Neural-network predictions for possibly hypothetical materials (not calculations)

| Formula | Functional | Remark | Valence band offset Ev(first layer) − Ev(second layer) [eV] |
|---|---|---|---|
| PbZr0.25Ge0.75O3/BaTiO3 interface (substrate: Ba0.5Sr0.5HfO3(001)) | an ML model of a dielectric-dependent hybrid + SOC | this method failed a lab check | 0.4 |
| LaInO3/KNbO3 interface (substrate: LaInO3(001)) | an ML model of a dielectric-dependent hybrid + SOC | this method failed a lab check | -0.2 |
| CaSn0.25Ti0.75O3/SrZr0.75Hf0.25O3 interface (substrate: PbHf0.25Ti0.75O3(001)) | an ML model of a dielectric-dependent hybrid + SOC | this method failed a lab check | 0.4 |
| SrHfO3/BiScO3 interface (substrate: BaSnO3(001)) | an ML model of a dielectric-dependent hybrid + SOC | this method failed a lab check | -1.2 |
| β-Ga2O3/β-AlGaO3 interface (substrate: β-Al0.25Ga1.75O3(010)) | an ML model of a dielectric-dependent hybrid + SOC | this method failed a lab check | 0.0 |
| K0.5Na0.5SbO3/Ba0.5Pb0.5TiO3 interface (substrate: LaLuO3(001)) | an ML model of a dielectric-dependent hybrid + SOC | this method failed a lab check | -0.9 |
| β-Al0.75Ga1.25O3/β-Al0.5In0.5GaO3 on β-Al1.25Ga0.75O3(001) | an ML model of a dielectric-dependent hybrid + SOC | this method failed a lab check | -0.4 |
| β-Al0.5Ga1.5O3/β-Al0.25In0.25Ga1.5O3 interface (substrate: β-AlIn0.5Ga0.5O3(001)) | an ML model of a dielectric-dependent hybrid + SOC | this method failed a lab check | 0.0 |
| Sr0.5Ca0.5Zr0.5Ti0.5O3/SrHf0.25Ti0.75O3 interface (substrate: YLuO3(001)) | an ML model of a dielectric-dependent hybrid + SOC | this method failed a lab check | -0.3 |
| NaTaO3/PbSn0.25Ti0.75O3 interface (substrate: BaSnO3(001)) | an ML model of a dielectric-dependent hybrid + SOC | this method failed a lab check | -0.7 |
| BiGaO3/SrSnO3 interface (substrate: PbSnO3(001)) | an ML model of a dielectric-dependent hybrid + SOC | this method failed a lab check | 1.4 |
| SrZr0.25Sn0.75O3/NaNbO3 interface (substrate: Ba0.5Ca0.5Hf0.75Ge0.25O3(001)) | an ML model of a dielectric-dependent hybrid + SOC | this method failed a lab check | -0.7 |